Rough figures, taken from calculations and perturbed at random

Calculations on Si on C's site next to Si on C's site in 4H-SiC (P63mc) with approximate hybrid DFT (HSE06) yield a pair binding energy for (Si_C–Si_C) (q = +2) formed from Si_C (q = +1) + Si_C (q = +1) (> 0 is attractive) of 1.41 eV.

With approximate hybrid DFT (HSE06), we obtain for Ti on Hf's site next to Y on Hf's site in HfZrO4 (Pc) (an ordered alloy) a pair binding energy for Fermi energy at the conduction band edge (> 0 is attractive) of -0.25 eV.